Estimates from a network trained on simulations for real and hypothetical materials:

## Hf$_{5}$Cr$_{3}$ (Im-3m, no. 229)
ML-r²SCAN results
free-carrier plasma frequency: 3.3 eV

## In$_{6}$Cr$_{2}$NbC$_{5}$ (Pmm2, no. 25)
ML-r²SCAN results
free-carrier plasma frequency: 3.7 eV

## AgMgSr$_{2}$ (Amm2, no. 38)
ML-r²SCAN results
intrinsic resistivity at 300 K: 22 μΩ·cm

## MgCu2As2 (I4/mmm)
ML-r²SCAN results
modulus of rigidity (G): 14 GPa

## HfZrO4 (P1), (011) surface
ML-r²SCAN results
ionization potential (IP): 6.7 eV

## InTaO$_{4}$ (indium tantalate) (P2$_{1}$/c, no. 14), $\mathrm{V_{O}}$ migration, ion charge: -2, path: the easiest
ML-r2SCAN on a learned potential's paths results
barrier height for migration: 1.1 eV

## Dy2CuAgMoW3 (P1)
ML-r²SCAN results
free-carrier plasma frequency: 2.9 eV

## Tl2Ag2GeS4 (C222)
ML-r²SCAN results
modulus of rigidity (G): 11 GPa